Q: What does ML-r²SCAN+U give for UCu2O6 in P-1?
A: The shear modulus G is 34.0 GPa.

Task: estimate the ML-r2SCAN result for ZrAl7 in P6/mmm.
Answer: shear modulus G 40.5 GPa